Estimates for ideal, clean interfaces

Q: What does surrogate r2SCAN+rVV10 give for the C49 ZrSi2(001)/cubic LuPd(100) interface?
A: The W_sep is 3.01 J/m2.

Q: What does surrogate r2SCAN+rVV10 give for the orthorhombic V3B4(001)/trigonal SrMg2As2(10-11) interface (remark: this method failed a lab check: work of separation)?
A: The W_sep is 1.53 J/m2.

Q: What does surrogate r2SCAN+rVV10 give for the cubic MgAg(110)/tetragonal CuMnAs(100) interface?
A: The W_sep is 1.8 J/m2.

Task: estimate the surrogate r2SCAN+rVV10 result for the CsCl-type YbIn(111)/hexagonal Mg(0001) interface.
Answer: W_sep 1.61 J/m2

Task: estimate the surrogate r2SCAN+rVV10 result for the fcc Pd(110)/orthorhombic Nb5B6(010) interface.
Answer: W_sep 4.98 J/m2

Task: estimate the surrogate r2SCAN+rVV10 result for the β-Mo2N(100)/anti-ThCr2Si2-type Gd2BiO2(103) interface.
Answer: W_sep 2.1 J/m2

Task: estimate the surrogate r2SCAN+rVV10 result for Fm-3m Pd(100) on P-3m1 Sm2O2S(01-11) (remark: this method failed a lab check: work of separation).
Answer: W_sep 1.62 J/m2

Q: What does surrogate r2SCAN+rVV10 give for the cubic TiIr3(110)/rhombohedral Sb(0001) interface?
A: The W_sep is 2.59 J/m2.

Q: What does surrogate r2SCAN+rVV10 give for a La(111) coating on rhombohedral MoB2-structured MoB2(10−14) (remark: this method has passed no lab check, and failed one on pairs that react)?
A: The W_sep is 3.19 J/m2.

Task: estimate the surrogate r2SCAN+rVV10 result for the rhombohedral RbSmS2(0001)/zinc-blende ZnTe(111)B interface.
Answer: W_sep 0.48 J/m2

Task: estimate the surrogate r2SCAN+rVV10 result for the cubic SrF2(110)/cubic Mg2Ge(111) interface.
Answer: W_sep 0.89 J/m2

Task: estimate the surrogate r2SCAN+rVV10 result for the MAX-phase Ti2GaN(0001)/cubic TiW(110) [bcc (110)] interface.
Answer: W_sep 4.83 J/m2